# Surrogate-model predictions for possibly hypothetical materials

The (30-1) surface of Ga7O10 (C2) was studied in an ML model of the study of adsorption in HSE06+D4 (starting from r2SCAN+rVV10's structures), where its adsorption energy of CO by HSE06+D4 equals -0.71 eV. Within ML-RPBE, the (21-31) surface of Y5ZnCd2Pd2 (P-6) is found to have an adsorption energy of OH by RPBE of -2.22 eV. The (101) surface of ThPd3Si2 (Imma) was studied in ML-r2SCAN meta-GGA, where its adsorption energy of CO by r2SCAN equals -1.35 eV. The (0 0 1) face of tetragonal Mg4Zn5Hg2 intermetallic (I4/mmm) was studied in ML-RPBE, where its adsorption energy of Cl by RPBE equals -0.56 eV.